crystal & symmetry & theory & estimated energy difference ΔE (absorption onset minus band gap) [eV] \\
\hline
In4CaO7 & C2/c & ML-r2SCAN shifted to the HSE06 gap & 0.093 \\